Estimates for ideal, clean interfaces

When trigonal TiSe2(0001) deposited on rhombohedral Sb(0001) is calculated with estimated r2SCAN+rVV10, the separation work is 0.36 J/m^2.
We ran estimated r2SCAN+rVV10 on hexagonal YCu5(10-10) deposited on A15 Nb3Au(100) and found that its separation work is 3.48 J/m^2.
We ran estimated r2SCAN+rVV10 on orthorhombic CaAg(010) deposited on cubic PbSe(110) (remark: this method failed a lab check: work of separation) and found that its separation work is 1.02 J/m^2.
We ran estimated r2SCAN+rVV10 on hexagonal BaAgSb(10-12) deposited on cubic CdTe(110) and found that its separation work is 0.9 J/m^2.
When Fm-3m YP(100) on Fm-3m Rb2Se(111) is calculated with estimated r2SCAN+rVV10 (remark: this method failed a lab check: work of separation), the separation work is 0.24 J/m^2.
We ran estimated r2SCAN+rVV10 on orthorhombic LaScO3(100) deposited on perovskite CaSnO3(001) and found that its separation work is 2.9 J/m^2.
We ran estimated r2SCAN+rVV10 on orthorhombic CrB(010) deposited on orthorhombic PdGe(011) and found that its separation work is 2.95 J/m^2.
When tetragonal Ti2N(110) deposited on orthorhombic FeP2(001) is calculated with estimated r2SCAN+rVV10 (remark: this method failed a lab check: work of separation), the separation work is 4.84 J/m^2.
We ran estimated r2SCAN+rVV10 on hexagonal NiAs(10-10) deposited on cubic MgRh2O4(110) (remark: this method failed a lab check: work of separation) and found that its separation work is 2.21 J/m^2.
When Cmc21 MoP2(010) on P63mc BeO(10-10) is calculated with estimated r2SCAN+rVV10 (remark: this method failed a lab check: work of separation), the separation work is 0.33 J/m^2.
When β-TeO3(12-32) deposited on rhombohedral NaRhO2(10-14) is calculated with estimated r2SCAN+rVV10, the separation work is 1.69 J/m^2.
When P4/mmm TiAlN2(001) [rock salt (100)] on Fm-3m ZrC(100) is calculated with estimated r2SCAN+rVV10, the separation work is 2.06 J/m^2.
When Fm-3m Al(110) on P42/mnm GeO2(110) is calculated with estimated r2SCAN+rVV10 (remark: this method failed a lab check: work of separation), the separation work is 1.72 J/m^2.
We ran estimated r2SCAN+rVV10 on rhombohedral NaTmS2(0001) deposited on tetragonal ScVO4(100) and found that its separation work is 0.44 J/m^2.
When hexagonal Ta2GaC(0001) deposited on CsCl-type YbPd(111) is calculated with estimated r2SCAN+rVV10, the separation work is 3.78 J/m^2.
When orthorhombic Co2Si(100) deposited on hexagonal AuSn(10-10) is calculated with estimated r2SCAN+rVV10, the separation work is 2.73 J/m^2.
When P-3m1 MgAl2C2(0001) on P63/m Si3N4(11-20) is calculated with estimated r2SCAN+rVV10, the separation work is 1.5 J/m^2.
When bcc Nb(100) deposited on tetragonal AgTaF6(001) is calculated with estimated r2SCAN+rVV10 (remark: this method failed a lab check: work of separation), the separation work is 1.76 J/m^2.
We ran estimated r2SCAN+rVV10 on tetragonal Y2BiO2(001) deposited on cubic Fe(100) and found that its separation work is 2.16 J/m^2.
We ran estimated r2SCAN+rVV10 on cubic VN(100) deposited on cubic LaPd3(111) and found that its separation work is 1.84 J/m^2.
When Fe(110) on TaN-ended Ta2N(10−11) (ε-Fe2N structure) is calculated with estimated r2SCAN+rVV10 (remark: this method has passed no lab check, and failed one on pairs that react), the ideal work of separation (W_sep) is 3.34 J/m^2.
When C15 YNi2(111) deposited on hexagonal BN(0001) is calculated with estimated r2SCAN+rVV10 (remark: this method failed a lab check: work of separation), the separation work is 1.13 J/m^2.
We ran estimated r2SCAN+rVV10 on NaTl-type LiGa(111) deposited on tetragonal Cu2ZnGeS4(001) (remark: this method failed a lab check: work of separation) and found that its separation work is 1.16 J/m^2.
When β-Ta2N(10-10) deposited on fcc Cu(111) is calculated with estimated r2SCAN+rVV10, the separation work is 3.34 J/m^2.